Machine-learning estimates, not calculations

surrogate HSE06 gives the nearest-neighbour configuration of the Sr_Zr substitutional defect and C substituting for Zr in m-ZrO2 a E_B (neutral) of 1.91 eV. ML-predicted HSE06 gives Nb at a site normally held by W in the first coordination shell of one Cr atom in an interstitial position in 2H-WSe2 (P63/mmc) a binding energy in the neutral charge state of 1.87 eV. ML-predicted HSE06 predicts that the nearest-neighbour pair of a single N atom replacing Si and the Li_C substitutional defect in 3C-SiC has a binding energy (positive if they attract) (Li_C(0) + N_Si(+1) → Li_C–N_Si(+1)) of 2.63 eV. surrogate HSE06 gives Si substituting for O next to a Li atom at an interstitial site in B4 ZnO a binding energy of the pair in charge state +1 of 0.33 eV. surrogate HSE06 predicts that the 1NN complex of the H_i defect with P substituting for O in rutile TiO2 (P42/mnm) has a neutral complex dissociation energy of 1.78 eV. ML-predicted HSE06 predicts that one B atom in place of a host Hf atom and one Zr atom in place of a host Hf atom side by side in hafnon, HfSiO4 has a binding energy associated with B_Hf(-3) + Zr_Hf(-1) → B_Hf–Zr_Hf(-4) of -0.41 eV. ML-HSE06 gives a nearest-neighbor pair of an extra, interstitial N atom and substitutional Se on the O sublattice in beta-Ga2O3 (C2/m) a binding energy (positive if they attract) (Se_O(+2) + N_i(+2) → Se_O–N_i(+4)) of -0.95 eV. surrogate HSE06 predicts that the nearest-neighbour pair of Y on the Ga sublattice and Y at a site normally held by Ga in wurtzite GaN (P63mc) has a charge-neutral pair binding energy of -0.11 eV. ML-predicted HSE06 gives the 1NN complex of one H atom in an interstitial position with one K atom in an interstitial position in zinc-blende AlAs a reaction energy gain for H_i(-1) + K_i(+1) → H_i–K_i(0) of 0.73 eV. ML-estimated HSE06 predicts that a vacancy of C next to interstitial N in diamond has a binding energy (Fermi level at the conduction band's bottom) of 4.31 eV. surrogate HSE06 predicts that the nearest-neighbour pair of interstitial O and the La interstitial in hexagonal La2O3 has an association energy for La_i(+3) + O_i(0) → La_i–O_i(+3) of 0.17 eV. ML-predicted HSE06 predicts that Nb on Ga's site next to Se on As's site in zinc-blende GaAs (F-43m) has a defect-pair binding energy for Nb_Ga(0) + Se_As(+1) → Nb_Ga–Se_As(+1) of 0.34 eV.